Surrogate-model predictions

trigonal Sc$_{2}$C(01$\bar{1}$1)/tetragonal Ta$_{2}$Ni(110) was studied in ML-predicted r2SCAN+rVV10, where its work of separation per unit area equals 3.5 J/m2.
Within ML-predicted r2SCAN+rVV10, La(001) in contact with WO$_{3}$(010) (monoclinic tungsten trioxide structure) (remark: this method failed a lab check: a work of adhesion's change between two substrates) is found to have an interface separation energy of 3.28 J/m2.
Fm-3m VH2(111) on I4/mmm Ba2ZrS4(001) was studied in ML-predicted r2SCAN+rVV10 (remark: this method failed a lab check: work of separation), where its work of separation per unit area equals 0.65 J/m2.
Within ML-predicted r2SCAN+rVV10, P-3m1 Ag2F(01-11) on P63/mmc Tl(10-10) is found to have a work of separation per unit area of 1.1 J/m2.
Within ML-predicted r2SCAN+rVV10, cubic YbHg(111)/cubic BaF$_{2}$(111) (remark: this method failed a lab check: work of separation) is found to have a work of separation per unit area of 0.88 J/m2.
Within ML-predicted r2SCAN+rVV10, cubic CuS$_{2}$(110)/orthorhombic NiGe(101) is found to have a work of separation per unit area of 1.67 J/m2.
Within ML-predicted r2SCAN+rVV10, orthorhombic Pd$_{2}$B(110)/cubic Fe(110) is found to have a work of separation per unit area of 3.41 J/m2.
Within ML-predicted r2SCAN+rVV10, cubic MgCu$_{2}$(111)/hexagonal WN(10$\bar{1}$0) is found to have a work of separation per unit area of 1.93 J/m2.
rhombohedral RbTbSe$_{2}$(10$\bar{1}$4)/hexagonal BeO(11$\bar{2}$0) was studied in ML-predicted r2SCAN+rVV10, where its work of separation per unit area equals 0.42 J/m2.
Pm-3m HoMg(100) on P42/n Hf3Ge(100) was studied in ML-predicted r2SCAN+rVV10, where its work of separation per unit area equals 2.89 J/m2.
tetragonal NbIr(100)/cubic Cu$_{3}$Au(100) was studied in ML-predicted r2SCAN+rVV10, where its work of separation per unit area equals 3.94 J/m2.
cubic YH$_{2}$(111)/cubic LiTl(111) was studied in ML-predicted r2SCAN+rVV10, where its work of separation per unit area equals 1.09 J/m2.